Predictions of a model fitted to DFT (not calculations)

formula	symmetry	functional	surface formation energy [J/m²]
(311) intermetallic ZnV surface	Fd-3m	ML-r²SCAN	1.86